Ag$_{2}$HgGeTeO$_{3}$ [Cm] by ML-G0W0 with spin-orbit coupling → predicted band-gap energy 0.69 eV
RhSi contact to GaAs(110) by ML-r2SCAN with HSE06 band edges (remark: this method failed a lab check) → Schottky barrier height for electrons 0.67 eV
Ni(V) alloy at 650 K by ML-r²SCAN → free energy change per solute atom on segregation from the bulk to grain boundaries -0.19 eV
amorphous As20Sb15Ge10Se32Te23 by an ML model of a learned potential → density ρ 4.94 g cm⁻³
Ca$_{15}$La$_{2}$Zr$_{6}$Bi$_{13}$ [R$\bar{3}$] by ML-r2SCAN+rVV10 → ΔE$_{f}$ -0.79 eV/atom
melt-quenched amorphous Si–Al–P–O (17.1 at.% Si, 11.3 at.% Al, 5.8 at.% P and 65.8 at.% O) by ML-r²SCAN (remark: a learned potential made the glass) → static relative permittivity 4.55
LiLuMo$_{2}$O$_{8}$ [I$\bar{4}$] by ML-r²SCAN → direction-averaged coefficient of linear thermal expansion (CLTE) at 300 K 12.9 ppm/°C
titanium (Ti) [P6$_{3}$/mmc], isolated Hf solute atom by ML-r²SCAN → solution energy relative to the elemental solute 0.19 eV
La$_{6}$O$_{5}$C [C2/m] by ML-r²SCAN → ħω_p 4.92 eV
RaAg$_{2}$SnS$_{4}$ [I222] by ML-HSE06 → ε$_{∞}$ 5.47
RbRa$_{6}$LiTa$_{2}$O$_{12}$ [R$\bar{3}$m] by ML-r²SCAN → electron band mass 0.71 m0
FrVO$_{2}$Cl$_{2}$ (210) [Pnma] by ML-r2SCAN+rVV10 → VBM depth below vacuum 7.45 eV